Estimates, from a fitted model

ML-estimated Debye temperature [kelvin]:
Pb1.93Bi0.07Pd (I4/mcm, tetragonal), 154
Hf3V2Ga4 (Pnma, orthorhombic), 353
Ca9Ta4In5, 218
ZnBiSeO, 213
NaFe3Cu2Se6, 203
SrCu2As1.33P0.67, 274
Sr8Ga5.19Si40.81, 423
Sc6SiSe5, 355